Surrogate-model predictions for known or invented materials

Calculations on CuAl(001)/TiAl(101) with ML-r2SCAN+rVV10 (remark: this method failed a lab check) yield a work of separation (WoS) of 3.19 J m⁻².

With ML-r2SCAN+rVV10, we obtain for Ba3Nb2O8(01-15)/Bi2Te3(0001) (remark: this method failed a lab check) a work of separation (WoS) of 0.33 J m⁻².

With ML-r²SCAN, we obtain for YScGe (space group P-62m) a compression modulus of 79 GPa.

With ML-r²SCAN, we obtain for amorphous SiO2/HfO2 with an oxide layer of 50% Ce and 50% Nb, at 3.6×10¹⁴ cations/cm² (remark: a learned potential made the glass; this method failed a lab check; the HfO2 is largely crystalline) a threshold voltage shift of -0.437 V.

Calculations on a neutral vacancy on the cadmium sublattice in Cd7Pb2 (space group R-3m) (Cd-rich) with ML-r²SCAN yield an E_form of 0.13 eV.

Calculations on K2SrP2O7 (space group C2/c) with ML-r²SCAN (remark: without LO-TO splitting) yield a highest-frequency Γ mode without LO–TO splitting of 1171 cm⁻¹.

Calculations on the (010) surface of Au2Cd3 (space group Cmcm) with ML-r²SCAN yield an E_surf of 0.67 J m⁻².

With ML-HSE06, we obtain for a vacancy on the oxygen sublattice in CaRhIrO6 (space group P-31c) (remark: further charges may be stable) a donor level (0/+) above E_v of 0.84 eV.